Machine-learning estimates, not calculations

* α-quartz SiO2, complex of Y occupying one Si site and Na occupying one Si site at nearest-neighbour separation: ML-predicted HSE06 (remark: shallow levels aren't counted) energy of the -1/-2 transition above the valence band top 3.1 eV
* baddeleyite-type hafnia, vanadium in an interstitial position complexed with Lu substituting for Hf: ML-DFT-HSE06 binding energy (positive if they attract) (Lu_Hf(-1) + vanadium_i(+2) → Lu_Hf–vanadium_i(+1)) 0.69 eV
* monoclinic ZrO2 (P21/c), Li on Zr's site next to Sr on Zr's site: estimated HSE06 binding energy of the 0 complex 1.6 eV
* wurtzite GaN, Se substituting for N with an empty N lattice site as its nearest neighbour: ML-predicted HSE06 energy released by the reaction Se_N(+1) + v_N(0) → Se_N–v_N(+1) 0.58 eV
* beta-Ga2O3, Hf on Ga's site next to Te on O's site: ML-estimated HSE06 complex binding energy for total charge +5 -1.29 eV
* In0.5Ga0.5As, with In and Ga in alternate (001) planes (the real alloy is mostly random), first-neighbour pair formed by Sn substituting for In and Ag at a site normally held by In: estimated HSE06 (remark: shallow levels aren't counted) E(0/-1) − E_VBM 0.18 eV
* bixbyite In2O3 (Ia-3), single Fe atom replacing In directly beside a single In vacancy: ML-predicted HSE06 binding energy (positive if they attract) (Fe_In(0) + v_In(0) → Fe_In–v_In(0)) 0.33 eV
* 4H-SiC (P63mc), manganese interstitial beside aluminum replacing a carbon atom: surrogate HSE06 reaction energy gain for Al_C(-1) + Mn_i(+1) → Al_C–Mn_i(0) 1.29 eV
* wurtzite ZnO (P63mc), one S atom in place of a host O atom directly beside an extra Mn atom between lattice sites: surrogate HSE06 binding energy, neutral complex from neutral partners 0.03 eV
* Si, Si-site Pt with an adjacent Si vacancy carrying total charge -2, diamond-cubic: estimated r2SCAN kinetic barrier to long-range diffusion 1.55 eV
* θ-Al2O3, diffusing Sb interstitials carrying total charge +1: ML-estimated HSE06 hopping barrier for long-range diffusion 0.5 eV
* C (Fd-3m), P_C-Ni_i pair: ML-HSE06 (remark: shallow levels aren't counted) 0/-1 charge-state transition energy above the VBM 4.42 eV
* wurtzite AlN, nearest-neighbor pair of a H atom at an interstitial site and K substituting for Al: ML-HSE06 (remark: shallow levels aren't counted) thermodynamic 0/-1 level above the valence band 1.39 eV
* cubic Sc2O3, first-neighbour pair formed by Al on the Sc sublattice and the Ga_Sc substitutional defect: estimated HSE06 (remark: shallow levels aren't counted) 0/-2 thermodynamic level (from VBM) 5.2 eV
* Hf0.5Zr0.5O2 in hafnia's polar orthorhombic form, with Hf and Zr in alternate (001) planes, gallium at a hafnium site next to an extra, interstitial copper atom: ML-predicted HSE06 (remark: shallow levels aren't counted) transition level above valence band (+2/+1) 0.76 eV
* bixbyite Y2O3, nitrogen substituting for oxygen next to nitrogen in place of one oxygen atom: ML-estimated HSE06 binding energy for all-neutral constituents 0.96 eV